Properties predicted by machine learning

hexagonal Ni<sub>3</sub>N(0001) contact on hexagonal Li<sub>3</sub>N(10-10) by ML-r²SCAN+rVV10 with HSE06 band edges (remark: this method failed a lab check) -> Schottky barrier Φ<sub>n</sub> 0.58 eV
hexagonal VB<sub>2</sub>(10-12) contact on cubic ZnSe(110) by ML-r²SCAN+rVV10 with HSE06 band edges (remark: this method failed a lab check) -> Schottky barrier Φ<sub>n</sub> 0.65 eV
Pnma SrRuO3(010) on Fm-3m CdF2(110), fit 2 by ML-r²SCAN+rVV10 with HSE06 band edges (remark: this method failed a lab check) -> Schottky barrier Φ<sub>n</sub> 0.33 eV
hexagonal Mg(0001) contact on cubic GaN(110) by ML-r²SCAN+rVV10 with HSE06 band edges (remark: this method failed a lab check) -> Schottky barrier Φ<sub>n</sub> 0.94 eV
I4/mmm ZrH2(101) on P63/mmc TlInS2(10-12) by ML-r²SCAN+rVV10 with HSE06 band edges (remark: this method failed a lab check) -> Schottky barrier Φ<sub>n</sub> -0.26 eV
P-31c Ti6O(0001) on Pnma SnS(100) by ML-r²SCAN+rVV10 with HSE06 band edges (remark: this method failed a lab check) -> Schottky barrier Φ<sub>n</sub> 0.27 eV
hexagonal ZrB<sub>2</sub>(11-20) contact on monoclinic Al<sub>2</sub>O<sub>3</sub>(100) by ML-r²SCAN+rVV10 with HSE06 band edges (remark: this method failed a lab check) -> Schottky barrier Φ<sub>n</sub> 2.22 eV
Fm-3m HoAs(100) on P63mc AlN(10-10) by ML-r²SCAN+rVV10 with HSE06 band edges (remark: this method failed a lab check; 4f levels left out) -> Schottky barrier Φ<sub>n</sub> 2.83 eV